Surrogate-model predictions

{"compound": "film of Pa-3 PdSb2(111) on Imm2 SrSi6N8(010)", "method": "ML-r2SCAN+rVV10", "remark": "this method failed a lab check: work of separation", "work of separation [J/m²]": 1.64}
{"compound": "film of Fm-3m ScB12(100) on I-42d ZnSnAs2(100)", "method": "ML-r2SCAN+rVV10", "remark": "this method failed a lab check: work of separation", "work of separation [J/m²]": 1.29}
{"compound": "film of P6_3/m Nb3Se4(10-10) on Fd-3m ZnRh2O4(110)", "method": "ML-r2SCAN+rVV10", "remark": "this method failed a lab check: work of separation", "work of separation [J/m²]": 2.2}
{"compound": "film of P4_2/mnm RuO2(100) on I-42d CuInS2(110)", "method": "ML-r2SCAN+rVV10", "remark": "this method failed a lab check: work of separation", "work of separation [J/m²]": 0.87}
{"compound": "I-42d ZnGeP2(110) on Fm-3m CaF2(110)", "method": "ML-r2SCAN+rVV10", "work of separation [J/m²]": 0.74}
{"compound": "film of Pnma Co2Si(100) on Pm-3n Mo3Ge(100)", "method": "ML-r2SCAN+rVV10", "work of separation [J/m²]": 5.54}
{"compound": "film of P6_3/mmc BaAgSb(0001) on Cmce LaOS(111)", "method": "ML-r2SCAN+rVV10", "work of separation [J/m²]": 0.93}
{"compound": "film of Fm-3m Co2FeAl(100) on Im-3m Ta(111)", "method": "ML-r2SCAN+rVV10", "work of separation [J/m²]": 4.75}
{"compound": "film of Pm-3m NdHg(111) on Fm-3m Cu(111)", "method": "ML-r2SCAN+rVV10", "work of separation [J/m²]": 2.17}
{"compound": "film of Pnma HfSi(001) on Pnma Ni2Ge(100)", "method": "ML-r2SCAN+rVV10", "work of separation [J/m²]": 3.59}
{"compound": "film of Fd-3m Si(111) on C2/m ZnV2O6(001)", "method": "ML-r2SCAN+rVV10", "work of separation [J/m²]": 1.52}
{"compound": "film of R-3m RbDyO2(10-14) on Pnnm RuAs2(001)", "method": "ML-r2SCAN+rVV10", "work of separation [J/m²]": 0.87}